Machine-learning estimates, not calculations

## FeCo(110) [Pm-3m]/CoGe2(201) [Cmce] stack
surrogate r²SCAN+rVV10 results
work of separation: 3.71 J m⁻²

## Sb2Te3(0001) [R-3m]/HfZrO4(001) [P-1] [baddeleyite (001)] stack
surrogate r²SCAN+rVV10 results
work of separation: 0.35 J m⁻²

## Ga(100) [Cmce]/TlBiTe2(0001) [R-3m] stack
surrogate r²SCAN+rVV10 results
remark: this method failed a lab check: work of separation
work of separation: 0.51 J m⁻²

## Nb3Pt(111) [Pm-3n]/ZrO2(101) [P42/nmc] stack
surrogate r²SCAN+rVV10 results
remark: this method failed a lab check: work of separation
work of separation: 2.41 J m⁻²

## TaSb2(10-1) [C2/m]/Na(110) [Im-3m] stack
surrogate r²SCAN+rVV10 results
work of separation: 1.19 J m⁻²

## Os(0001)–YF3(010) interface
surrogate r²SCAN+rVV10 results
remark: this method failed a lab check: a work of adhesion's change between two substrates
work of separation: 0.44 J m⁻²

## MgAu(110) [Pm-3m]/GdScO3(100) [Pnma] stack
surrogate r²SCAN+rVV10 results
remark: this method failed a lab check: work of separation
work of separation: 1.31 J m⁻²

## P3121 IrGe4(0001) on P63mc GaN(0001)A
surrogate r²SCAN+rVV10 results
remark: this method failed a lab check: work of separation
work of separation: 3.31 J m⁻²

## Pm-3n V3Sn(100) on P63/mmc CaIn2P2(0001)
surrogate r²SCAN+rVV10 results
remark: this method failed a lab check: work of separation
work of separation: 2.5 J m⁻²

## CrB(021) [Cmcm]/Xe(111) [Fm-3m] stack
surrogate r²SCAN+rVV10 results
remark: this method failed a lab check: work of separation
work of separation: 0.25 J m⁻²

## TiGa3(101) [I4/mmm]/AgGaTe2(110) [I-42d] stack
surrogate r²SCAN+rVV10 results
remark: this method failed a lab check: work of separation
work of separation: 1.31 J m⁻²

## PrBr3(10-10) [P63/m]/Si3N4(10-10) [P63/m] stack
surrogate r²SCAN+rVV10 results
work of separation: 0.51 J m⁻²

## Hf(0001) [P63/mmc]/CdSiAs2(110) [I-42d] stack
surrogate r²SCAN+rVV10 results
remark: this method failed a lab check: work of separation
work of separation: 2.72 J m⁻²

## Pm-3m TbHg(110) on Fm-3m ThN(111)
surrogate r²SCAN+rVV10 results
work of separation: 2.43 J m⁻²

## P63/mmc Hf(0001) on I4/mcm TiSb2(101)
surrogate r²SCAN+rVV10 results
work of separation: 3.12 J m⁻²

## Ni3Si(111) [Pm-3m]/MoSe2(0001) [P63/mmc] stack
surrogate r²SCAN+rVV10 results
remark: this method failed a lab check: work of separation
work of separation: 1.09 J m⁻²